Surrogate-model predictions

With estimated HSE, we obtain for a C substitutional on Hf paired with a P substitutional on Hf in o-hafnium(IV) oxide (#29) a binding energy (positive if they attract) (C_Hf(+2) + P_Hf(+1) → C_Hf–P_Hf(+3)) of 1.22 eV.